Formula	Symmetry	Case	Theory	Remark	Result
Y2VO4(AsO4)	No. 119	(100) slab, from the bulk band edges	ML-hybrid DFT (HSE06)	-	ionization potential 8.86 eV
Ba3(VO4)2	No. 229	neutral vanadium monovacancy (v(V)), V-rich	ML-DFT (r2SCAN)	-	formation enthalpy 13.00 eV
Ni3CoO6(100)	No. 7	-	ML-DFT (r2SCAN)	-	surface energy σ 1.43 J/m^2
Y3Ir on amorphous ZrO2	-	-	ML-DFT (r2SCAN)	a learned potential made the glass	unrelaxed work of separation 3.98 J/m^2
LaRhZn2Si	No. 107	-	ML-DFT (r2SCAN)	-	plasma frequency 4.61 eV
film of amorphous Sr0.7Mg0.3S on GaN	-	-	ML-r2SCAN with hybrid band edges	a learned potential made the glass; this method failed a lab check	conduction-band offset (Sr0.7Mg0.3S1 minus GaN) 1.16 eV
MgS0.3125Se0.6875/Al0.25Ga0.75As0.125Sb0.875 heterojunction, strained to InP (001)	-	-	ML-HSE06 with spin–orbit coupling	this method failed a lab check	valence-band offset (MgS0.3125Se0.6875 minus Al0.25Ga0.75As0.125Sb0.875) -2.49 eV
RhZn7	Fm-3m	(110) surface	ML-DFT (r2SCAN)	-	surface energy σ 1.13 J/m^2
K2AuBi	No. 63	-	ML-hybrid DFT (HSE06)	-	optical dielectric constant 7.90
InAl2P3	Cc	Bi on P's site, in the growth that favours it most	ML-r2SCAN with HSE06 band edges	further charges may be stable	formation energy with the Fermi level at midgap 1.64 eV
CaLu5Sc5SiO18	No. 26	-	ML-hybrid DFT (HSE06)	-	optical dielectric constant 3.78
Ba2Ra4LuNp3Sc2O18	No. 225	-	ML-hybrid DFT (HSE06)	without LO-TO splitting	ω_max(Γ) 766 1/cm
ordered MgBeTe1.5Se0.25S0.25(112)	No. 115	-	an ML model of the study of adsorption in HSE06+D4 (starting from r2SCAN+rVV10's structures)	-	E_ads of CO (HSE06+D4) -0.79 eV
(ZrO2)0.701(Al2O3)0.13(HfO2)0.102(SiO2)0.068 glass	-	-	ML-r2SCAN+rVV10	a learned potential made the glass	ρ 5.29 g/cm³
Mg3HfAg4	No. 123	-	ML-DFT (r2SCAN)	-	K_0 81 GPa
MgBe4Se5	P21	-	ML-DFT (r2SCAN)	-	r2SCAN electronic dielectric constant 5.25